Note: every value here is a machine-learned estimate of the named method's result; none was calculated or measured. Some random noise has been added.

What does ML-estimated DFT (r2SCAN) give for the minimum segregation energy (interface minus semiconductor interior, at the most favourable site) of the Y$_5$Si$_3$ (Mn5Si3 type)/germanium(001) interface with the N interstitial (remark: an idealized interface)? -4.1 eV.
Result for Zn at a site normally held by Si located at the silicon(111)/HfIr$_3$ (relaxed from COD 1522740) boundary (remark: an idealized interface), ML-estimated DFT (r2SCAN) level, minimum segregation energy (interface minus semiconductor interior, at the most favourable site): about -1.71 eV.
For substitutional Ga on the Ge site at the buried interface of iron germanide-covered germanium(110) (remark: an idealized interface), the dopant segregation energy expected from ML-estimated DFT (r2SCAN) is -0.5 eV.
Within ML-estimated DFT (r2SCAN), the best-site segregation energy for the thallium/SiGe(001) interface with Mg substituting for Si (remark: an idealized interface) comes to about -1.5 eV.
The interface segregation energy (referenced to the dopant inside the semiconductor, negative if the best interface site attracts it) obtained with ML-estimated DFT (r2SCAN) for an extra Co atom between lattice sites at the interface that silicon(111) forms with platinum (remark: an idealized interface) is -1.94 eV.
Based on ML-estimated DFT (r2SCAN), the best-site segregation energy for the Na_i defect located at the silicon(001)/dimolybdenum boride boundary (remark: an idealized interface) is estimated at -1.1 eV.
Note on the Au_i defect at the interface between Nb$_3$Pt (relaxed from COD 1538015) and silicon(110) (remark: an idealized interface): dopant segregation energy with ML-estimated DFT (r2SCAN) is -2.5 eV.
The short answer is that the ML-estimated DFT (r2SCAN) best-site segregation energy for a single Cr interstitial at the a-Si$_{0.6}$Ca$_{0.4}$O$_{1.16}$N$_{0.29}$/SiGe(001) interface (remark: an idealized interface; a learned potential made the glass) is about -0.71 eV.
Turning to an interstitial B atom at the boundary between SiGe(001) and a film of lithium (remark: an idealized interface), the ML-estimated DFT (r2SCAN) segregation energy (minimum dopant energy over interface sites minus its energy within the semiconductor) amounts to -2.8 eV.
The value we adopt for the ML-estimated DFT (r2SCAN) minimum segregation energy (interface minus semiconductor interior, at the most favourable site) of Te on the Si sublattice at the junction of iridium and silicon(111) (remark: an idealized interface) is -2.12 eV.
The entry for an interface between Ni$_3$Sn$_4$ and silicon(001) containing an interstitial Cu atom (remark: an idealized interface) records the ML-estimated DFT (r2SCAN) segregation energy per dopant atom as -1.2 eV.
In this work, the segregation energy (best interface site versus semiconductor bulk, negative values favour pile-up) for niobium digermanide on silicon(110) with interstitial B at the interface (remark: an idealized interface) at the ML-estimated DFT (r2SCAN) level is about -3.7 eV.
In the case of one Cu atom in an interstitial position at the buried interface of aluminum-covered silicon(110) (remark: an idealized interface), the best-site segregation energy from ML-estimated DFT (r2SCAN) is -1.91 eV.
In the ML-estimated DFT (r2SCAN) description of O at an interstitial site at the plane of contact between V$_3$Ge and silicon(001) (remark: an idealized interface), the segregation energy (minimum dopant energy over interface sites minus its energy within the semiconductor) is 0.6 eV.
Modelling platinum dialuminide on germanium(001) with S substituting for Ge at the interface (remark: an idealized interface) with ML-estimated DFT (r2SCAN), one finds that the dopant segregation energy is about -1.9 eV.
Note that the ML-estimated DFT (r2SCAN) segregation energy (negative when the best interface site is more stable than a site inside the semiconductor) for interstitial N at the interface of niobium digermanide (CrSi2 type) on silicon(110) (remark: an idealized interface) is about -1.7 eV.
